Surrogate-model predictions

compound & space group & system & method & result \\
\hline
GaSb-I & - & Si at a Ga site paired with interstitial Fe & surrogate HSE06 & binding energy for E_F pinned at the conduction band's bottom 0.07 eV \\
α-Al2O3 & - & Hf substituting for Al paired with Sc in place of one Al atom & ML-HSE06 & fixed-charge binding energy for Hf_Al(-1) + Sc_Al(0) → Hf_Al–Sc_Al(-1) 1.27 eV \\
HfO2 & Pca21 & one W atom in place of a host Hf atom immediately neighbouring the H_i defect & ML-predicted HSE06 & stabilization energy of the pair in W_Hf(0) + H_i(+1) → W_Hf–H_i(+1) 0.14 eV \\
zinc-blende SiGe & F-43m & Cr on Si's site next to P on Ge's site, an ordered alloy & surrogate HSE06 & binding energy (Fermi level at mid-gap) 0.44 eV \\
cubic GaP & - & extra, interstitial F atom beside substitutional O on the P sublattice & ML-estimated HSE06 & complex binding energy with E_F at the valence band's top 0.79 eV \\
CuAu-I ordered InGaAs2 & P-4m2 & Li on In's site next to Sr on Ga's site, an ordered alloy & ML-predicted HSE06 & binding energy (positive if they attract) (Li_In(-1) + Sr_Ga(-1) → Li_In–Sr_Ga(-2)) 0.24 eV \\
4H-SiC & P63mc & single O atom replacing C immediately neighbouring one Zn atom in place of a host Si atom & surrogate HSE06 & binding energy (positive if they attract) (O_C(+2) + Zn_Si(-1) → O_C–Zn_Si(+1)) 2.32 eV \\
m-ZrO2 & - & Cr_i interstitial beside a F atom occupying an O site & surrogate HSE06 & reaction energy gain for F_O(+1) + Cr_i(+2) → F_O–Cr_i(+3) -0.37 eV \\
Si & - & complex of an Al substitutional and a vanadium interstitial & surrogate DFT-HSE06 & binding energy E$_{b}$ (isolated defects minus complex) for Fermi level at the conduction band minimum 0.55 eV \\
HfZrO4 & Pc & Sb_Hf-H_i complex, an ordered alloy & surrogate HSE06 & binding energy (positive if they attract) (Sb_Hf(-1) + H_i(+1) → Sb_Hf–H_i(0)) 0.51 eV \\
rhombohedral perovskite LaAlO3 & - & Sc atom occupying a La site next to a Si_O substitution & surrogate HSE06 & fixed-charge binding energy for Sc_La(0) + Si_O(+2) → Sc_La–Si_O(+2) 1.11 eV \\
bixbyite In2O3 & - & La atom occupying an In site paired with a H_i interstitial & ML-predicted HSE06 & binding energy (positive if they attract) (between neutral defects) 0.18 eV \\
wurtzite BeO & - & N_O-K_i complex & ML-predicted HSE06 & binding energy (positive if they attract) (between neutral defects) 7.26 eV \\
germanium & - & Bi on Ge's site next to a vacancy of Ge & surrogate HSE06 & pair binding energy at total charge -3 1.75 eV \\
rutile TiO2 & - & Fe on Ti's site next to Ta on Ti's site & ML-predicted HSE06 & binding energy in the neutral charge state 2.35 eV \\
rutile SnO2 & P42/mnm & Mo_Sn-S_O pair & ML-HSE06 & binding energy in the neutral charge state 0.31 eV \\
cuprite Cu2O & - & Lu_Cu substitutional defect directly beside the C-on-O substitution & ML-predicted HSE06 & binding energy for E_F pinned at the conduction band's bottom 1.27 eV \\
wurtzite ZnO & - & Sc_Zn substitution next to the Zn vacancy & surrogate HSE06 & association energy for Sc_Zn(+1) + v_Zn(0) → Sc_Zn–v_Zn(+1) 0.32 eV \\
2H-WS2 & - & nearest-neighbour configuration of interstitial H and B on the W sublattice & ML-estimated HSE06 & binding energy of the pair in charge state -2 2.42 eV \\
zinc-blende CdTe & F-43m & interstitial C next to the Br-on-Te substitution & ML-HSE06 & defect-pair binding energy for Br_Te(+1) + C_i(+2) → Br_Te–C_i(+3) -0.42 eV \\
fluorite CaF2 & - & Sr at a Ca site beside Se substituting for F & surrogate HSE06 & defect-pair binding energy for Se_F(0) + Sr_Ca(0) → Se_F–Sr_Ca(0) 0.33 eV \\
orthorhombic Si2N2O & - & O on N's site next to interstitial Co & ML-estimated HSE06 & binding energy (positive if they attract) (O_N(-1) + Co_i(+1) → O_N–Co_i(0)) 2.29 eV \\
zinc-blende InP & F-43m & Se on P's site next to interstitial Be & ML-HSE06 & charge-neutral pair binding energy 0.19 eV \\
wurtzite GaN & - & P on Ga's site next to Ta on Ga's site & ML-HSE06 & energy lowering upon pairing, P_Ga(+2) + Ta_Ga(+2) → P_Ga–Ta_Ga(+4) -1.61 eV \\